At the ML-HSE06 hybrid DFT level, triclinic C$_{32}$H$_{24}$Br$_4$N$_8$O$_{10}$Zn (P-1) shows a predicted energy gap of 3.32 eV.
At the ML-HSE06 hybrid DFT level, CuPt2Se6 (P-31m) shows a predicted energy gap of 0.00 eV.
At the ML-HSE06 hybrid DFT level, K14Sn7Hg7Se29S (Fdd2) shows a predicted energy gap of 2.11 eV.
At the ML-HSE06 hybrid DFT level, triclinic Ga$_3$FeTe$_3$S (P-1) shows a predicted energy gap of 1.50 eV.
According to ML-HSE06 hybrid DFT, K3TiF6 (Immm) has a predicted energy gap of 3.16 eV.
At the ML-HSE06 hybrid DFT level, monoclinic GdZr$_3$BN$_6$ (P2/m) shows a predicted energy gap of 1.41 eV.
According to ML-HSE06 hybrid DFT, CsRbCdSiS4 (I222) has a predicted energy gap of 4.05 eV.
According to ML-HSE06 hybrid DFT, orthorhombic Sm$_3$GaO$_6$ (Pnnm) (remark: 4f levels left out) has a predicted energy gap of 4.89 eV.
At the ML-HSE06 hybrid DFT level, Ca2MgNi2Sn3 (Pmm2) shows a predicted energy gap of 0.00 eV.
At the ML-HSE06 hybrid DFT level, triclinic Li$_2$Zn$_3$Cd$_6$Hg$_3$Se$_{13}$ (P-1) shows a predicted energy gap of 1.51 eV.
According to ML-HSE06 hybrid DFT, tetragonal Na$_2$NiOF$_2$ (I4/mmm) has a predicted energy gap of 4.12 eV.
According to ML-HSE06 hybrid DFT, CsRbGaAlSe4 (C2) has a predicted energy gap of 3.52 eV.
At the ML-HSE06 hybrid DFT level, orthorhombic VO$_5$ (Cmcm) shows a predicted energy gap of 1.28 eV.
According to ML-HSE06 hybrid DFT, hexagonal CaGdSi$_4$N$_7$ (P6$_3$mc) has a predicted energy gap of 4.16 eV.
At the ML-HSE06 hybrid DFT level, triclinic Al$_7$SiNb$_7$BO$_{28}$ (P1) shows a predicted energy gap of 1.40 eV.
According to ML-HSE06 hybrid DFT, cubic Ba$_3$Te$_2$Br$_2$ (I2$_1$3) has a predicted energy gap of 3.12 eV.
According to ML-HSE06 hybrid DFT, orthorhombic Cu$_3$Se$_2$S (Imm2) has a predicted energy gap of 0.00 eV.
At the ML-GW (G₀W₀@r2SCAN) level, monoclinic AuLaS$_3$ (P2$_1$/m) shows a predicted energy gap of 1.18 eV.
According to ML-evGW0, tetragonal Rb$_4$TlAs$_5$P$_2$O$_8$ (I-42m) has a predicted energy gap of 4.59 eV.
At the ML-DD-RSH-CAM with spin-orbit coupling level, tetragonal Be$_2$SnSiP$_4$ (I-4) shows a predicted energy gap of 1.59 eV.
At the ML-HSE06 hybrid DFT level, orthorhombic Nb$_3$VGa$_4$Se$_{20}$ (Pnma) shows a predicted energy gap of 1.15 eV.
According to ML-HSE06 hybrid DFT, rhombohedral TlNi$_2$IrO$_6$ (R3) has a predicted energy gap of 0.73 eV.
At the ML-HSE06 hybrid DFT level, monoclinic SrHfSnS$_5$ (P2$_1$) shows a predicted energy gap of 1.61 eV.
At the ML-HSE06 hybrid DFT level, monoclinic Zn$_3$MoPdO$_8$ (P2$_1$/m) shows a predicted energy gap of 2.81 eV.
At the ML-HSE06 hybrid DFT level, Cd2ZnTe2S (I4) shows a predicted energy gap of 1.80 eV.
According to ML-HSE06 hybrid DFT, triclinic Cr$_2$Ti$_5$O$_{13}$ (P-1) has a predicted energy gap of 2.91 eV.
According to ML-DD-r2SCANH with spin-orbit coupling, trigonal Sr$_3$CaHf$_2$O$_8$ (P-3m1) has a predicted energy gap of 6.66 eV.
At the ML-HSE06 hybrid DFT level, C6H10N4O6 (C2/c) shows a predicted energy gap of 4.93 eV.
According to ML-HSE06 hybrid DFT, monoclinic ThTiC (C2/m) has a predicted energy gap of 0.00 eV.
At the ML-DD-r2SCANH level, trigonal ThMo$_2$O$_8$ (P-3m1) shows a predicted energy gap of 6.57 eV.
At the ML-HSE06 hybrid DFT level, rhombohedral InMo$_3$F$_{12}$ (R-3m) shows a predicted energy gap of 2.97 eV.
According to ML-HSE06 hybrid DFT, monoclinic Sr$_2$ZnI$_6$ (P2$_1$/c) has a predicted energy gap of 4.08 eV.